Cr3Ge12Pt2S4 in I4/mmm by ML-r2SCAN meta-GGA => DOS at EF with SOC 0.28 per eV per atom